Machine-learning estimates, not calculations

CrB-type TaB(010) on an α-MoB(001) substrate; ML-predicted r²SCAN+rVV10; work of separation: 7.22 J m-2
hexagonal ScB<sub>2</sub>(0001) on a hexagonal MnAs(10-10) substrate; ML-predicted r²SCAN+rVV10; work of separation: 2.86 J m-2
cubic BaO(100) on a cubic ZnSe(110) substrate; ML-predicted r²SCAN+rVV10; work of separation: 0.63 J m-2
hexagonal WN(10-10) on a rhombohedral NiS(02-21) substrate; ML-predicted r²SCAN+rVV10; work of separation: 0.83 J m-2
interface between Co(0001) and N-terminated tungsten carbide-structured TaN(10−12); ML-predicted r²SCAN+rVV10 (remark: this method has passed no lab check, and failed one on pairs that react); work of separation: 2.76 J m-2
C15 ZrW<sub>2</sub>(110) on a hexagonal Ta<sub>4</sub>AlC<sub>3</sub>(0001) substrate; ML-predicted r²SCAN+rVV10; work of separation: 4.67 J m-2
tetragonal SrGa<sub>4</sub>(103) on a hexagonal BaAg<sub>5</sub>(10-10) substrate; ML-predicted r²SCAN+rVV10; work of separation: 1.46 J m-2
P63/mmc BaNiO3(10-10) on P212121 BaSiO3(001); ML-predicted r²SCAN+rVV10; work of separation: 1.12 J m-2